Predictions of a model fitted to DFT for real and hypothetical materials (not calculations).

* germanium oxynitride glass (GeO1.854N0.098): ML-hybrid DFT (HSE06) (remark: a learned potential made the glass) predicted E_g including tail states 4.25 eV
* La0.49Si0.44Sc0.07Ox glass: an ML model of a learned potential density ρ 4.64 g/cm³
* InZn2NaSe4 in I-4, No. 82: ML-r2SCAN+rVV10 bulk modulus K 48.7 GPa
* Pt3Y5(103) surface in I4/mcm, No. 140: ML-DFT-PBEsol E_surf 1.22 J m⁻²